Estimates, from a fitted model

For each compound: ML-estimated band gap [eV]; ML-estimated volume per atom [Å³]; ML-estimated thermal conductivity λ [W/(m K)]; ML-estimated modulus of compression [GPa]
CaGe2O6 = 4.8 11.64 7.2 140
AgCd2AlTe4 (I-42m, tetragonal) = 1.6 31.4 1.10 41.5
Fe2BP2.82V0.18O12 = 3.3 11.52 4.55 68
CdSe0.92S0.08 = 1.7 27.7 4.12 54
Ca3Zr2Se7 = 1.3 25.9 1.24 51
Sc0.97In0.03GaTe3 = 0.67 30.4 1.20 30.2
KTeCl3 = 2.3 30.7 0.59 14.5
AgB3O5 = 4.1 10.40 3.51 78
Mg3Sb1.7Bi0.3 (P-3m1, trigonal) = 0.49 26.4 1.36 40.9
Se3Ta2BrS11 = 1.7 24.8 1.49 17.2
Na2SrP2S6 = 3.7 23.3 1.09 27.5
P0.98As0.02 = 0.46 20.0 16.9 24.8
K0.52YNa0.48Si2O6 = 6.9 13.70 2.28 78
Ge0.52Ca0.48Se = 1.4 25.1 1.43 44.6
SnS0.5Se0.5 = 1.0 25.4 1.18 36.6
HK0.9Na0.1 = 4.9 22.5 2.80 15.0
Na2.8Y0.6Nb0.4Cl6 = 2.7 24.7 0.78 20.0
InP0.9Sb0.1 = 1.1 26.2 14.0 66
CoTeBr = 1.3 24.1 2.58 27.2
Na4MgSn0.6Si1.4Se6 = 2.5 24.9 0.57 28.5
Ce2GaCuS5 (Ima2, orthorhombic) = 1.6 21.0 1.26 77
GaCdPO5 = 4.9 12.22 2.79 90
Y3AgGeSe7 = 1.9 23.7 0.81 60
ZrNb3S6 = 0.54 18.72 3.89 99